{"compound": "Sc₂Se", "space_group": "P3̄m1, trigonal", "method": "ML-r²SCAN", "S-wave velocity V_S [km s⁻¹]": 3.20}
{"compound": "SrTiSeTe₆", "space_group": "P3̄1c, trigonal", "method": "ML-r²SCAN", "elastic modulus c33 [GPa]": 34}
{"compound": "Nb₁₁Au₂S₆", "space_group": "I4₁/amd, tetragonal", "method": "ML-r²SCAN", "density of states at the Fermi energy [per eV per atom]": 0.521}
{"compound": "Lu₅Pd₄Si₆", "space_group": "C2/m, monoclinic", "method": "ML-r²SCAN", "elastic modulus c13 [GPa]": 67}
{"compound": "Y2Mn3Ge5", "space_group": "P6/mmm", "method": "ML-r²SCAN", "absorptive part ε_2 of the interband dielectric function averaged from 800 to 2500 nm": 32.0}
{"compound": "EuCrTeO₆", "space_group": "P3̄1c, trigonal", "system": "at 300 K", "method": "ML-r²SCAN", "lattice thermal conductivity along the c axis [W/m·K]": 6.5}
{"compound": "Ba2Ni4InSb3", "space_group": "P-4m2", "method": "ML-r2SCAN+rVV10", "volume-normalised absorption cross-section of a small spherical particle in water over 400–700 nm [μm²/μm³]": 23.6}
{"compound": "Rb₂Ba₂PbSe₂S₃", "space_group": "C2/m, monoclinic", "method": "ML-r2SCAN + spin-orbit coupling", "conduction-band spin splitting [meV]": 0.0}
{"compound": "SrZn3Ag2PdPt2", "space_group": "P1", "method": "ML-r²SCAN", "θ_D [K]": 222}
{"compound": "Mg₃InGaN₄", "space_group": "P4̄3m, cubic", "method": "ML-r²SCAN", "total magnetic moment per atom [μ_B/atom]": 0.000}
{"compound": "ScAlSiO₅", "space_group": "Pnma, orthorhombic", "method": "ML-r²SCAN", "bandgap (r2SCAN, SOC not included) [eV]": 5.15}
{"compound": "Al₄GeSb₂Se", "space_group": "I4̄2m, tetragonal", "system": "at 300 K", "method": "ML-r2SCAN+rVV10", "percent 4-phonon contribution to τ⁻¹ of heat-carrying phonons": 12.5}
{"compound": "CuSc₄VSe₈", "space_group": "F4̄3m, cubic", "method": "ML-r²SCAN", "θ_D [K]": 273}
{"compound": "(O₂)Sr(Cl₂)F₆", "space_group": "P1̄, triclinic", "method": "ML-r2SCAN+rVV10 shifted to the HSE06 gap", "estimated offset of the absorption onset above the band gap [eV]": 0.060}
{"compound": "CsBCl₄", "space_group": "P4̄2₁c, tetragonal", "method": "ML-r2SCAN + spin-orbit coupling", "r2SCAN-calculated gap including spin-orbit effects [eV]": 6.37}
{"compound": "Ta₂RhS₆", "space_group": "C2/m, monoclinic", "method": "ML-r2SCAN+rVV10", "product of bulk resistivity and mean free path (ρ_0λ) along the optimal axis [×10⁻¹⁶ Ω m²]": 17.7}
{"compound": "Sr₄Mg₆Ga₃Sn₃", "space_group": "C2/m, monoclinic", "method": "ML-r²SCAN", "minimum unscreened ħω_p over polarizations [eV]": 1.51}
{"compound": "Fr₂BrCl", "space_group": "R3̄m, rhombohedral", "method": "ML-r2SCAN+rVV10 shifted to the HSE06 gap", "n (E ∥ c, λ = 589 nm)": 1.65}
{"compound": "CaMnNpO₆", "space_group": "P3̄1c, trigonal", "method": "ML-r2SCAN+U", "c-axis hole effective mass [m_0]": 9.9}
{"compound": "BaSrNi₄Sb₄", "space_group": "P6₃/m, hexagonal", "method": "ML-r²SCAN", "visible light transmittance of a 10 nm film [%]": 46.5}
{"compound": "La₃Ni₃GeAu₃", "space_group": "I4₁md, tetragonal", "method": "ML-r²SCAN", "wavelength of the reflectance dip [nm]": 503}
{"compound": "Mg₂MnO₄", "space_group": "I4/mmm, tetragonal", "method": "ML-r2SCAN+U", "splitting between the top valence band and the next same-spin band [eV]": 0.105}
{"compound": "BiCrCl₆", "space_group": "C2, monoclinic", "method": "ML-r2SCAN+U+rVV10", "gap to the next-higher conduction band in the same spin channel [eV]": 0.05}
{"compound": "BiTiTaO6", "space_group": "P-31c", "method": "ML-r2SCAN shifted to the HSE06 gap", "photon energy hν at the 1 per micron onset of direct absorption [eV]": 3.58}